Predictions of a model fitted to DFT for possibly hypothetical materials:

When germanium on the copper site (GeCu) in copper germanium selenide (Cu2GeSe3) (Cc) is calculated with ML-HSE (remark: further charges may be stable), the (+1/0) charge transition level above the VBM is 0.53 eV. When strontium on the magnesium site (SrMg) in MgTiGe3O9 (P-1) is calculated with ML-HSE (remark: further charges may be stable), the (+1/0) charge transition level above the VBM is 0.76 eV. We ran ML-HSE on samarium on the cadmium site (SmCd) in ordered CdSn0.5Si0.5As2 (I-4) (remark: further charges may be stable; 4f levels left out) and found that its (+1/0) charge transition level above the VBM is 0.89 eV. When antimony on the germanium site (SbGe) in germanium disulfide (GeS2) (I-42d) is calculated with ML-r2SCAN with HSE06 band edges (remark: further charges may be stable), the (+1/0) charge transition level above the VBM is 1.78 eV. When a native tellurium interstitial (Te_i) in ordered Mg0.75Hg0.25Te (P-43m) is calculated with ML-HSE (remark: further charges may be stable), the (+1/0) charge transition level above the VBM is 0.53 eV. When a magnesium vacancy (VMg) in magnesium fluoride (MgF2) (Fm-3m) is calculated with ML-r2SCAN with HSE06 band edges (remark: further charges may be stable), the (+1/0) charge transition level above the VBM is 1.16 eV. When interstitial Ta in HfTaN3 (C2/m) is calculated with ML-HSE (remark: further charges may be stable), the (+1/0) charge transition level above the VBM is 2.04 eV. When tellurium on the cadmium site (TeCd) in ordered Mg0.5Cd0.5Te (P3m1) is calculated with ML-r2SCAN+rVV10 with HSE06 band edges (remark: further charges may be stable), the (+1/0) charge transition level above the VBM is 0.60 eV.